Machine-learning estimates, not calculations

compound  symmetry  case  functional  remark  result
C  -  O in interstitial configuration in the -2 charge state, diamond-cubic  ML-estimated r2SCAN  -  energy barrier for diffusion (excluding formation) 3.18 eV
α-quartz SiO2  -  Mg atom occupying a Si site paired with Sr substituting for Si  surrogate HSE06  -  defect-pair binding energy for Mg_Si(0) + Sr_Si(0) → Mg_Si–Sr_Si(0) 4.14 eV
2H-AlN  -  La_Al-Ni_i complex  surrogate HSE06  -  binding energy with pair and constituents neutral 0.33 eV
HfZrO4  Pc  first-neighbour pair formed by the As_Zr substitutional defect and Li at an interstitial site, an ordered alloy  surrogate HSE06  -  pair binding energy at total charge 0 0.62 eV
cuprite Cu2O  -  As on O's site next to N on O's site  ML-HSE06  -  binding energy for all-neutral constituents 0.93 eV
α-Al2O3  -  one Zr atom in place of a host Al atom with Na occupying one Al site as its nearest neighbour  estimated HSE06  shallow levels aren't counted  location of ε(-1/-2) above the valence band edge 7.09 eV
c-Si  -  complex of a Be_i interstitial and a Mn atom at an interstitial site  estimated HSE06  -  complex binding energy for total charge +1 1.17 eV
wurtzite GaN  -  As_N-F_i complex  ML-predicted HSE06  -  charge-neutral pair binding energy 0.71 eV
rhombohedral perovskite LaAlO3  -  substitutional In on the La site immediately neighbouring the Sb-on-La substitution  surrogate HSE06  shallow levels aren't counted  0/-2 level relative to the VBM 4.58 eV
4H-SiC  -  N on the C sublattice with La occupying one Si site as its nearest neighbour  ML-HSE06  -  binding energy (positive if they attract) (between neutral defects) 3.75 eV
rutile GeO2  -  nearest-neighbour configuration of one Ti atom in place of a host Ge atom and the Li-on-Ge substitution  ML-predicted HSE06  shallow levels aren't counted  -2/-3 ionization level above the VBM 1.78 eV
baddeleyite-type HfO2  -  1NN complex of the As-on-O substitution with a single La atom replacing Hf  ML-predicted HSE06  -  pair binding energy at total charge -2 -0.03 eV
hexagonal BN  -  Na on the B sublattice next to the Mn interstitial  estimated HSE06  -  binding energy of the complex formed via Na_B(-1) + Mn_i(+1) → Na_B–Mn_i(0) 3.87 eV
ZnO  -  Re on the Zn site paired with a Zn vacancy, q = -2, wurtzite  ML-r2SCAN  -  migration energy 1.46 eV
zircon (ZrSiO4)  -  single W atom replacing Si with an interstitial N atom as its nearest neighbour  estimated HSE06  shallow levels aren't counted  distance of the -1/-2 level below the conduction band 1.2 eV
beta-Si3N4  -  Al on Si's site next to Sn on Si's site  ML-predicted HSE06  -  neutral-state association energy 0 eV
α-SnO  P4/nmm  B_Sn substitutional defect next to a single In atom replacing Sn  ML-predicted HSE06  -  binding energy of the 0 complex 0.39 eV
hafnon, HfSiO4  -  La in place of one Hf atom paired with Y substituting for Hf  surrogate HSE06  shallow levels aren't counted  energy of the 0/-1 transition above the valence band top 0.63 eV
2H-MoS2  -  K_i defect paired with Re substituting for Mo at nearest-neighbour distance  surrogate HSE06  -  binding energy associated with Re_Mo(0) + K_i(+1) + e⁻ → Re_Mo–K_i(0) -0.04 eV
monoclinic ZrO2  P21/c  Ti on Zr's site next to interstitial C  ML-HSE06  -  binding energy (positive if they attract) (Ti_Zr(0) + C_i(+2) → Ti_Zr–C_i(+2)) 1.02 eV
TaC  -  substitutional La on the C sublattice diffusing with a C vacancy, rock-salt  ML-estimated r2SCAN  -  diffusion barrier 5.89 eV
InGaZnO4  P2/m  Sc on Zn's site next to a vacancy of Zn, an ordered alloy  ML-estimated HSE06  -  fixed-charge binding energy for Sc_Zn(+1) + v_Zn(-2) → Sc_Zn–v_Zn(-1) 0.95 eV
β-Ga2O3  -  substitutional La on the Ga site directly beside In at a site normally held by Ga  estimated HSE06  shallow levels aren't counted  position of the +1/0 level above the VBM 0.57 eV
zinc-blende AlAs  F-43m  titanium atom occupying an aluminum site paired with a chromium atom at an interstitial site  estimated HSE06  -  binding energy (positive if they attract) (between neutral defects) 0.58 eV